Surrogate-model predictions

[ML-predicted HSE06] cubic Sc2O3 [No. 206], Re_Sc-Fe_i pair: binding energy (positive if they attract) (Re_Sc(+1) + Fe_i(+1) → Re_Sc–Fe_i(+2)) = 0.3 eV
[ML-estimated HSE06] cubic In2O3, I_O-F_i pair: binding energy (positive if they attract) (Fermi level at the conduction band's bottom) = 0.78 eV
[surrogate HSE06] Si, Bi_Si-Li_i pair: binding energy (positive if they attract) (Bi_Si(0) + Li_i(+1) → Bi_Si–Li_i(+1)) = -0.03 eV
[ML-estimated HSE06] alpha-Al2O3 [R-3c], Cu on Al's site next to N on O's site: binding energy (positive if they attract) (Cu_Al(0) + N_O(+2) → Cu_Al–N_O(+2)) = 2.65 eV
[surrogate HSE06] HfZrO4 [No. 7], Li_Zr-Sr_Hf pair, ordered alloy: binding energy (positive if they attract) (Li_Zr(-1) + Sr_Hf(-2) → Li_Zr–Sr_Hf(-3)) = 0.7 eV
[ML-predicted HSE06] monoclinic ZrO2, Ta_Zr-Fe_i pair: binding energy (positive if they attract) (between neutral defects) = 0.26 eV
[surrogate HSE06] AlN, La_Al-Mn_i pair: binding energy (positive if they attract) (La_Al(0) + Mn_i(+3) → La_Al–Mn_i(+3)) = 0.5 eV
[ML-HSE06] β-Si3N4 [No. 176], C_Si-Zr_Si pair: binding energy (positive if they attract) (C_Si(-2) + Zr_Si(-1) → C_Si–Zr_Si(-3)) = 1.38 eV
[estimated HSE06] rutile GeO2 [No. 136], C_O-Cu_Ge pair: binding energy (positive if they attract) (C_O(+2) + Cu_Ge(-1) → C_O–Cu_Ge(+1)) = 4.84 eV
[ML-HSE06] beta-Ga2O3 [C2/m], Mo on Ga's site next to Ta on Ga's site: binding energy (positive if they attract) (Mo_Ga(+2) + Ta_Ga(+2) → Mo_Ga–Ta_Ga(+4)) = -1.3 eV
[ML-HSE06] monoclinic HfO2 [P21/c], P on Hf's site next to interstitial Li: binding energy (positive if they attract) (P_Hf(-3) + Li_i(+1) → P_Hf–Li_i(-2)) = 1.93 eV
[ML-estimated HSE06] fluorite CeO2, As_O-Sc_Ce pair: binding energy (positive if they attract) (As_O(+5) + Sc_Ce(-1) → As_O–Sc_Ce(+4)) = 2.04 eV
[estimated HSE06] GaN, Se_N-V_Ga pair: binding energy (positive if they attract) (Fermi level at the valence band's top) = 1.57 eV
[ML-estimated HSE06] C [Fd-3m], Nb on C's site next to interstitial Ni: binding energy (positive if they attract) (Nb_C(+1) + Ni_i(+1) → Nb_C–Ni_i(+2)) = -0.39 eV
[ML-predicted HSE06] 4H-SiC [No. 186], F_C-O_C pair: binding energy (positive if they attract) (F_C(+1) + O_C(0) → F_C–O_C(+1)) = 1.34 eV
[surrogate HSE06] tetragonal SnO, V_Sn-Fe_i pair: binding energy (positive if they attract) (v_Sn(-2) + Fe_i(+2) → v_Sn–Fe_i(0)) = 2.49 eV
[ML-predicted HSE06] InGaZnO4 [No. 10], Ag_In-Fe_In pair, ordered alloy: binding energy (positive if they attract) (Fermi level at the conduction band's bottom) = -0.31 eV
[ML-HSE06] HfSiO4 [I41/amd], Cl on O's site next to N on O's site: binding energy (positive if they attract) (Cl_O(+1) + N_O(+4) → Cl_O–N_O(+5)) = -1.02 eV
[ML-predicted HSE06] sinoite (Si2N2O), Ga_Si-Ti_Si pair: binding energy (positive if they attract) (between neutral defects) = 0.23 eV
[estimated HSE06] C-type Y2O3, S_O-Co_i pair: binding energy (positive if they attract) (S_O(+4) + Co_i(+3) → S_O–Co_i(+7)) = -2.65 eV
[surrogate HSE06] 2H-MoS2 [P63/mmc], Te on S's site next to interstitial Ni: binding energy (positive if they attract) (between neutral defects) = -0.01 eV
[estimated HSE06] tetragonal SrTiO3 [I4/mcm], Cu on Ti's site next to Y on Ti's site: binding energy (positive if they attract) (Fermi level at the host's own trapped hole's level) = 0.32 eV
[surrogate HSE06] rutile SnO2 [P42/mnm], N on O's site next to interstitial F: binding energy (positive if they attract) (Fermi level at the valence band's top) = 1.41 eV
[surrogate HSE06] α-quartz SiO2 [No. 154], Cd_Si-O_i pair: binding energy (positive if they attract) (Cd_Si(-1) + O_i(0) → Cd_Si–O_i(-1)) = 1.83 eV